Approximate values: calculated results with some random noise added.

The approximate r²SCAN with HSE06 band edges value of the E_c − E_F at the interface for the TiC/ZnS(001) contact (remark: this method failed a lab check: a barrier's change between two contacts on one III–V crystal; this method failed a lab check: a barrier's change between two nitrides or other such compounds on Si or Ge) is about 0.55 eV.
For the Hᵢ–F(O) pair in argutite (germanium(IV) oxide), approximate HSE06 hybrid DFT gives the E_b (energy cost of separating the pair) for neutral defects as about -0.5 eV.
Method: approximate HSE06 hybrid DFT; property: valence-band offset (In₀.₅Ga₀.₅P minus GaAs); structure: the interface between In₀.₅Ga₀.₅P and the GaAs(001) substrate; value: -0.2 eV.
The approximate r2SCAN meta-GGA prediction for the E(d = 4.24 Å) − E(nearest pair) for q = 0 (lowest found) of the N(O)–F(O) pair in theta-aluminum(III) oxide is 0.4 eV.
For tetragonal Bi₂O₂Se(112) with an orthorhombic TiSi(001) overlayer (remark: this method failed a lab check: a barrier's change between two metals on one substrate), the E_c − E_F at the interface expected from approximate r²SCAN+rVV10 with HSE06 band edges is about -0.23 eV.
The table lists the approximate r2SCAN meta-GGA E(d = 4.83 Å) − E(nearest pair) for q = +3 (lowest found) for the V(O)–Ta(Sn) pair in rutile tin(IV) oxide as -0.27 eV.
Our approximate r2SCAN meta-GGA estimate of the (+/0) thermodynamic transition level above the valence band edge for Mg on Al's site next to interstitial Cu in α-Al2O3 (R-3c) (remark: Mg_Al–Cu_i can rearrange into a lower defect) is about 3.05 eV.
Approximate HSE06 hybrid DFT | the W(Hf)–Al(Zr) pair in ordered Hf₀.₅Zr₀.₅O₂ (Pc, #7, chemically ordered alloy) | E_b (energy cost of separating the pair) for neutral defects | about 2.9 eV
Q: What is the approximate r²SCAN+rVV10 with HSE06 band edges conduction-band offset (BeTe minus PdP₂O₆) for B3 BeTe(100)/orthorhombic PdP₂O₆(010)? A: about -0.8 eV.
For the N(O)–Mg(Ti) pair in anatase titanium(IV) oxide, the approximate HSE06 hybrid DFT E_b (energy cost of separating the pair) for neutral defects is about 2.74 eV.
The short answer is that the approximate HSE06 hybrid DFT metastable (−/2−) thermodynamic transition level below the conduction band edge for the Hf(La)–Hf(La) pair in A-lanthanum sesquioxide (remark: a level of Hf_La–Hf_La(-1) may be missing) is 0.45 eV.
With exchange and correlation described by approximate r²SCAN+rVV10 with HSE06 band edges, the valence-band offset (ZrS₂ minus WSeS) for monolayer WSeS stacked on monolayer ZrS₂ (remark: this method failed a lab check: barrier for holes) is -1.43 eV.
Note on the Sc(Zr)–N(O) pair in monoclinic zirconium(IV) oxide: (2+/+) thermodynamic transition level above the valence band edge with approximate HSE06 hybrid DFT is about 1.62 eV.
The value we adopt for the approximate HSE06 hybrid DFT (0/2−) thermodynamic transition level below the conduction band edge of the Ti(Al)–F(O) pair in corundum (aluminum(III) oxide) is 0.24 eV.
At the approximate r²SCAN+rVV10 with HSE06 band edges level, the conduction-band offset (Pr₂O₂S minus Bi₂Te₃) for trigonal Pr₂O₂S(0001)/rhombohedral Bi₂Te₃(0001) (remark: 4f levels left out) is 3.12 eV.
Going by approximate r2SCAN meta-GGA, the E(d = 4.61 Å) − E(nearest pair) for q = -1 (lowest found) for the Zn(Ga)–Al(Ga) pair in indium gallium zinc oxide (InGaZnO₄) (P2/m, #10, chemically ordered alloy) should be -0.2 eV.
For the metastable (3+/2+) thermodynamic transition level below the conduction band edge for the V(O)–As(Ge) pair in rutile germanium(IV) oxide (P4₂/mnm, #136), the approximate HSE06 hybrid DFT value is about 2.42 eV.
